Properties predicted by machine learning for known or invented materials (not first-principles results).

Crystal	Theory	Remark	Work of separation [J/m²]
bilayer of ZrTiS₄	ML-r2SCAN+rVV10	this method failed a lab check	0.296
bilayer of TcTe₂	ML-r2SCAN+rVV10	this method failed a lab check	0.329
bilayer of AgTeP₂Se₆	ML-r2SCAN+rVV10	this method failed a lab check	0.275
bilayer of TaSe₃	ML-r2SCAN+rVV10	this method failed a lab check	0.381
bilayer MnSe2	ML-r2SCAN+rVV10	this method failed a lab check	0.316
bilayer CrPSe3	ML-r2SCAN+rVV10	this method failed a lab check	0.287
bilayer of ScBr₃	ML-r2SCAN+rVV10	this method failed a lab check	0.179
bilayer OsOBr2	ML-r2SCAN+rVV10	this method failed a lab check	0.284
bilayer NbCoSe2	ML-r2SCAN+rVV10	this method failed a lab check	0.363
bilayer of Ni(OH)₂	ML-r2SCAN+rVV10	this method failed a lab check	0.643
bilayer of CuTe₂Cl	ML-r2SCAN+rVV10	this method failed a lab check	0.329
bilayer MnBr2	ML-r2SCAN+rVV10	this method failed a lab check	0.195
bilayer of K₅AlBr₂	ML-r2SCAN+rVV10	this method failed a lab check	0.249
bilayer of HgCl₂	ML-r2SCAN+rVV10	this method failed a lab check	0.275
bilayer of WAg₂S₄	ML-r2SCAN+rVV10	this method failed a lab check	0.235
bilayer YZrTe	ML-r2SCAN+rVV10	this method failed a lab check	0.419
bilayer FePtS4	ML-r2SCAN+rVV10	this method failed a lab check	0.481
bilayer CrCuBi2S6	ML-r2SCAN+rVV10	this method failed a lab check	0.401
bilayer of ZrTeSe	ML-r2SCAN+rVV10	this method failed a lab check	0.295
bilayer of InSiS	ML-r2SCAN+rVV10	this method failed a lab check	0.254
bilayer of Ti₃CuS₈	ML-r2SCAN+rVV10	this method failed a lab check	0.365
bilayer of TaTcTe₄	ML-r2SCAN+rVV10	this method failed a lab check	0.346
bilayer of Nb₃TeCl₇	ML-r2SCAN+rVV10	this method failed a lab check	0.235
bilayer of TaMoS₄	ML-r2SCAN+rVV10	this method failed a lab check	0.376